| compound | symmetry | case | functional | remark | result |
|---|---|---|---|---|---|
| amorphous Zn0.8Mg0.2O1 on 4H-SiC | - | - | ML-r²SCAN with hybrid band edges | a learned potential made the glass; this method failed a lab check | conduction-edge offset (barrier for electrons) -1.67 eV |
| In0.75Al0.25P0.75Sb0.25/AlAs on In0.75Al0.25As(001) | - | - | ML-HSE06+SOC | this method failed a lab check | valence-band edge of the first layer above that of the second layer 0.24 eV |
| orthorhombic ordered Ba0.5Ca1.5Ge | Pmc21, orthorhombic | Fe at the Ge position, optimal growth conditions for forming the defect | ML-r²SCAN with HSE06 band edges | further charges may be stable | energy of defect formation with the Fermi level at the gap centre 1.23 eV |
| tetragonal Ga11Ti2V11O48 (gallium titanium vanadium oxide) | I4122, tetragonal | - | ML-DFT-r2SCAN | - | bulk modulus 160 GPa |
| orthorhombic ZrNiB2 (zirconium nickel boride) | Cmcm, orthorhombic | interstitial Zr (Zr_i) diffusion, path: the easiest | ML-r²SCAN on a learned potential's paths | - | diffusion barrier 1.48 eV |
| orthorhombic La-Ni-Zn compound LaNi2Zn5 | Immm, orthorhombic | (100)-oriented surface | ML-RPBE | - | RPBE-calculated hydrogen adsorption energy ΔE_H* -0.37 eV |
| triclinic Li24H32FeN2O10 | P-1, triclinic | - | ML-r²SCAN+rVV10 | - | electron effective mass 2.29 mₑ |
| monoclinic Zr5TiMo12O47Se | Cm, monoclinic | - | ML-DFT-HSE06 | - | predicted energy gap 2.55 eV |
| ScPt9Sn2 | Fmmm | - | ML-DFT-r2SCAN | - | Drude plasma energy ħΩ_p 2.85 eV |
| junction between GaP0.25Sb0.75 and In0.1875Ga0.8125Sb on a (110) InP substrate | - | - | ML-HSE06+SOC | this method failed a lab check | conduction-band edge of the second layer above that of the first layer -0.13 eV |
| orthorhombic Y8Nb12VGe6 (yttrium niobium vanadium germanide) | Imm2, orthorhombic | - | ML-r²SCAN+rVV10 | - | predicted energy gap 0.00 eV |
| Tl(0001)–BiOCl monolayer interface | - | - | ML-r²SCAN+rVV10 | - | rigid work of separation 0.33 J/m2 |